# Predictions of a model fitted to DFT for materials that may not exist (not calculations)

Calculations on hexagonal Nb3GaC2 (P63/mmc) with ML-r2SCAN yield an average linear thermal expansion coefficient at room temperature of 7 ppm/°C.
Calculations on rhombohedral CoIr4 (R-3m) with ML-r2SCAN yield an average linear thermal expansion coefficient at room temperature of 7 ppm/°C.